| crystal | space group | case | theory | remark | formation energy (EF = Eg/2) [eV] |
|---|---|---|---|---|---|
| layered perovskite In2La2BaO7 | - | fluorine-for-oxygen substitution, Δμ at the growth limit of lowest defect ΔHf | ML-r2SCAN with HSE06 band edges | further charges may be stable | 0.08 |
| Na2SiO3 | Cmc21 | gallium-for-sodium substitution, Δμ at the growth limit of lowest defect ΔHf | ML-r2SCAN with HSE06 band edges | further charges may be stable | 0.99 |